Estimates for ideal, clean interfaces

Within ML-r2SCAN+rVV10, hexagonal BN(0001) covered by cubic HoTe(100) (remark: this method failed a lab check: work of separation) is found to have an ideal work of separation (W$_{sep}$) of 0.31 J/m2.
Within ML-r2SCAN+rVV10, tetragonal TiAlN$_2$(001) [rock salt (100)] covered by orthorhombic IrSi(011) is found to have an ideal work of separation (W$_{sep}$) of 2.55 J/m2.
Within ML-r2SCAN+rVV10, cubic ThP(100) covered by cubic TbTe(100) is found to have an ideal work of separation (W$_{sep}$) of 1.4 J/m2.
Zr(0001) on V-ended SrVO3(001) (cubic perovskite structure) was studied in ML-r2SCAN+rVV10 (remark: this method has passed no lab check, and failed one on pairs that react), where its separation work equals 3.63 J/m2.